Surrogate-model predictions

{"compound": "RuAl(110)/tetragonal MoO2(001) interface", "method": "ML-estimated r²SCAN+rVV10", "W_sep [J/m2]": 2.45}
{"compound": "Pm-3m FeNi3(100) on Pca21 HfO2(100)", "method": "ML-estimated r²SCAN+rVV10", "remark": "this method failed a lab check: work of separation", "W_sep [J/m2]": 2.31}
{"compound": "Ru(0001)/HoTl(110) interface", "method": "ML-estimated r²SCAN+rVV10", "W_sep [J/m2]": 3.42}
{"compound": "LaS(100)/WSi2(101) interface", "method": "ML-estimated r²SCAN+rVV10", "W_sep [J/m2]": 2.05}
{"compound": "Re(0001)/spinel-structured ZnGa2O4(001) interface", "method": "ML-estimated r²SCAN+rVV10", "remark": "this method failed a lab check: a work of adhesion's change between two substrates", "W_sep [J/m2]": 1.4}
{"compound": "InAs(100)/MgO(100) interface", "method": "ML-estimated r²SCAN+rVV10", "W_sep [J/m2]": 0.62}
{"compound": "LaPd3(111)/Ni3Se2(10-11) interface", "method": "ML-estimated r²SCAN+rVV10", "W_sep [J/m2]": 1.64}
{"compound": "ZnSe2(110)/cubic HfO2(110) interface", "method": "ML-estimated r²SCAN+rVV10", "W_sep [J/m2]": 0.54}
{"compound": "WTe2(001)/AcH2(111) interface", "method": "ML-estimated r²SCAN+rVV10", "W_sep [J/m2]": 1.02}
{"compound": "Al(111)/RbErS2(10-14) interface", "method": "ML-estimated r²SCAN+rVV10", "remark": "this method failed a lab check: work of separation", "W_sep [J/m2]": 0.66}
{"compound": "TaRu(101)/Sb2S3(100) interface", "method": "ML-estimated r²SCAN+rVV10", "remark": "this method failed a lab check: work of separation", "W_sep [J/m2]": 2.89}
{"compound": "Ga2Se3(010)/CuGaS2(110) interface", "method": "ML-estimated r²SCAN+rVV10", "W_sep [J/m2]": 1.25}
{"compound": "Pb(111)/C(110) (diamond type) interface", "method": "ML-estimated r²SCAN+rVV10", "remark": "this method failed its lab check", "W_sep [J/m2]": 2.14}
{"compound": "Li2Se(110)/CuInSe2(110) interface", "method": "ML-estimated r²SCAN+rVV10", "W_sep [J/m2]": 0.99}
{"compound": "Fm-3m VN(100) on P4/nmm SrTiN2(001)", "method": "ML-estimated r²SCAN+rVV10", "remark": "this method failed a lab check: work of separation", "W_sep [J/m2]": 0.9}
{"compound": "F-43m LiAlSi(110) on P63/mmc BaAgSb(10-10)", "method": "ML-estimated r²SCAN+rVV10", "W_sep [J/m2]": 0.73}
{"compound": "ThN(111)/Zn(0001) interface", "method": "ML-estimated r²SCAN+rVV10", "W_sep [J/m2]": 2.32}
{"compound": "ThSe(100)/Tc(0001) interface", "method": "ML-estimated r²SCAN+rVV10", "W_sep [J/m2]": 2.65}
{"compound": "P-3m1 Ta2C(01-11) on P21/c Pb2O3(100)", "method": "ML-estimated r²SCAN+rVV10", "remark": "this method failed a lab check: work of separation", "W_sep [J/m2]": 3.49}
{"compound": "FeSe2(001)/Ba3In2O6(001) interface", "method": "ML-estimated r²SCAN+rVV10", "W_sep [J/m2]": 0.6}
{"compound": "Pm-3m CuAu3(110) on Cmcm LaRh(001)", "method": "ML-estimated r²SCAN+rVV10", "W_sep [J/m2]": 3}
{"compound": "Pd(100)/FeAl3Si2(001) interface", "method": "ML-estimated r²SCAN+rVV10", "W_sep [J/m2]": 4.9}
{"compound": "WSi2(110)/SrMoO4(001) interface", "method": "ML-estimated r²SCAN+rVV10", "remark": "this method failed a lab check: work of separation", "W_sep [J/m2]": 1.04}
{"compound": "K2PtCl6(111)/K3Sb(0001) interface", "method": "ML-estimated r²SCAN+rVV10", "W_sep [J/m2]": 0.6}